Estimated by a model fitted to DFT

According to ML-predicted r2SCAN+rVV10, Fm-3m Rb2Te(111) on Pm-3m Sr3BiN(110) has a work of separation of 0.38 J/m². At the ML-predicted r2SCAN+rVV10 level, MoP₂(021)/Ni₂Si(001) shows a work of separation of 2.99 J/m². According to ML-predicted r2SCAN+rVV10, LuIr₂(100)/cubic CuI(100) (remark: this method failed a lab check: work of separation) has a work of separation of 1.59 J/m². According to ML-predicted r2SCAN+rVV10, Im-3m Li(100) on Fm-3m ZrO2(110) (remark: this method failed a lab check: work of separation) has a work of separation of 1.53 J/m². According to ML-predicted r2SCAN+rVV10, AlN(112̄0)/HfSe₂(0001) has a work of separation of 0.36 J/m². According to ML-predicted r2SCAN+rVV10, BaMoO₄(001)/Cu₃VS₄(100) has a work of separation of 0.63 J/m². According to ML-predicted r2SCAN+rVV10, Fm-3m NaCl(100) on R-3m NaLuS2(0001) has a work of separation of 0.4 J/m². According to ML-predicted r2SCAN+rVV10, CaS(100)/MnF₂(100) has a work of separation of 0.62 J/m². At the ML-predicted r2SCAN+rVV10 level, Mo₃Al₂C(100)/LiPb(101̄1) shows a work of separation of 2.28 J/m². According to ML-predicted r2SCAN+rVV10, Fd-3m ZnGa2O4(100) on I-42d AgGaS2(101) has a work of separation of 1.66 J/m². According to ML-predicted r2SCAN+rVV10, V₃S(101)/ScGe(001) has a work of separation of 2.83 J/m². At the ML-predicted r2SCAN+rVV10 level, Sr(101̄0)/SrMg₂N₂(0001) (remark: this method failed a lab check: work of separation) shows a work of separation of 0.59 J/m². At the ML-predicted r2SCAN+rVV10 level, Na₂S(111)/AlAs(111)A shows a work of separation of 0.62 J/m². At the ML-predicted r2SCAN+rVV10 level, body-centered cubic W(100)/MgH₂(101) (remark: this method failed a lab check: work of separation) shows a work of separation of 2.73 J/m². At the ML-predicted r2SCAN+rVV10 level, Pm-3m LaSn3(100) on Fm-3m TiN(100) shows a work of separation of 1.15 J/m². At the ML-predicted r2SCAN+rVV10 level, HfIr₃(100)/Si₃Ge(110) [diamond structure (100)] (remark: this method failed a lab check: work of separation) shows a work of separation of 5.27 J/m². At the ML-predicted r2SCAN+rVV10 level, Fm-3m Ag(110) on Pm-3m SrTl(100) shows a work of separation of 1.97 J/m². At the ML-predicted r2SCAN+rVV10 level, Ta₂Ni(110)/B(101̄1) (remark: this method failed a lab check: work of separation) shows a work of separation of 6.16 J/m². At the ML-predicted r2SCAN+rVV10 level, Hf(0001) on top of CaF₂(110) (fluorite type) (remark: this method failed a lab check: a work of adhesion's change between two substrates) shows a work of separation of 0.97 J/m². At the ML-predicted r2SCAN+rVV10 level, Sb(0001)/AuSn(0001) shows a work of separation of 1.22 J/m². According to ML-predicted r2SCAN+rVV10, VRh₃(100)/YSi(001) has a work of separation of 3.66 J/m². At the ML-predicted r2SCAN+rVV10 level, AcH₂(111)/Nb₃Te₄(101̄0) shows a work of separation of 1.31 J/m². According to ML-predicted r2SCAN+rVV10, Rb₂Te(110)/ScAlN₂(010) [wurtzite (10-10)] has a work of separation of 0.82 J/m². According to ML-predicted r2SCAN+rVV10, TaIr₃(100)/CuAu(101) has a work of separation of 3.99 J/m².